None of the values below was calculated or measured; each is a machine-learned estimate of what the named method would yield. Some random noise has been added.

The ML-HSE06 binding energy of the complex (positive = bound) for neutral pair from neutral constituents for the complex formed by a Be atom occupying a Si lattice site and vanadium at an interstitial site in zinc-blende SiGe (atomically ordered alloy) is 2.17 eV.
System: H at an interstitial site adjacent to Zn on a lattice site (Hᵢ–Zn_Ge) in diamond-cubic germanium; functional: ML-HSE06; E_bind (neutral defects, positive means attraction): about 1.71 eV.
Entry for zirconium(0001) on Hf-terminated aluminium diboride-structured hafnium diboride (0001) with 3.4e14 O atoms per square centimetre between them (remark: not checked against measurements): ML-r2SCAN relaxed adhesion energy (work per area to split the interface, minimized over which surface keeps the impurity) = about 3.4 J m⁻².
Applied to N-terminated tantalum nitride (11-21) (ε-TaN type) coated with sodium(110), with 3.8e14 P atoms per square centimetre at the boundary (remark: this method has passed no lab check, and failed one on pairs that react), ML-r2SCAN+rVV10 gives the relaxed work of adhesion as 1.34 J m⁻².
For Ag on Sc's site next to C on O's site in cubic Sc2O3 (Ia-3), the Eb for neutral defects (energy released on pairing) expected from ML-HSE06 is 2.4 eV.
What does ML-HSE06 give for the binding energy (positive if they attract) (between neutral defects) of manganese at the nitrogen position neighboring platinum at the silicon position in sinoite (disilicon dinitride oxide)? 4.9 eV.
The ML-HSE06 E_bind for neutral defects (energy cost of separating the pair) for S on O's site next to interstitial H in α-Al2O3 (R-3c) is -0.2 eV.
For Cl at an interstitial site at the buried interface of aluminum-covered silicon(111) (remark: an idealized interface), we find the ML-r2SCAN minimum segregation energy (interface minus semiconductor interior, at the most favourable site) to be about -3.9 eV.
Method: ML-HSE06; property: binding energy (positive if they attract) (between neutral defects); structure: interstitial Li paired with a vacancy on the O sublattice in sinoite (disilicon dinitride oxide); value: 2.42 eV.
Here the binding energy for neutral defects (energy released on pairing) for In at the Ti position complexed with the Ti vacancy in antiferrodistortive SrTiO3 is given by ML-HSE06 as about -1.5 eV.
Evaluating the sequential binding energy (energy with which the preformed neutral cluster holds one further neutral interstitial) for the Ti_i defect held at a vacancy decorated with four Bi on adjacent substitutional sites in diamond cubic Si (Fd-3m) with ML-HSE06 gives 0.7 eV.
Next is C_O-Cl_O in monoclinic gallia, where ML-HSE06 puts the binding energy E_b (neutral pair from neutral constituents, positive = bound) at 1.7 eV.
According to ML-r2SCAN, the film-substrate work of separation (including relaxation, with the impurity remaining on the surface where it is more stable) for Pt-terminated delafossite-structured PtCoO2(0001) covered first with 8.3 O atoms per square nanometre and then with platinum(111) (remark: not checked against measurements) equals about 2.30 J m⁻².
Within the ML-HSE06 approximation, the binding energy (positive if they attract) (between neutral defects) for H(i)–As(Ga) in indium gallium zinc oxide (P2/m, No. 10, an ordered alloy) takes the value 1.3 eV.
The short answer is that the ML-r2SCAN segregation energy (energy change on moving the dopant from inside the semiconductor to its most stable interface site) for S occupying one Si site placed at the magnesium (hcp)-on-silicon(001) interface (remark: an idealized interface) is -2.9 eV.
What does ML-r2SCAN give for the segregation energy of a single Ni interstitial where dititanium nitride meets germanium(001) (remark: an idealized interface)? -1.7 eV.
The ML-r2SCAN result for the work of adhesion (energy per area to part the interface into relaxed surfaces, leaving the impurity where the energy is lower) of the gold(111)/MnP-structured palladium monosilicide (111) interface with S impurities at 1.3e15 cm⁻² (remark: not checked against measurements) is 0.47 J m⁻².
